# ML estimates (not first-principles results)

We ran ML-r²SCAN+rVV10 on bilayer NbTe2 (remark: this method failed a lab check) and found that its reversible work of separation per unit interface area is 0.452 J/m2. When the VAgAs$_2$Se$_6$ bilayer is calculated with ML-r²SCAN+rVV10 (remark: this method failed a lab check), the reversible work of separation per unit interface area is 0.306 J/m2.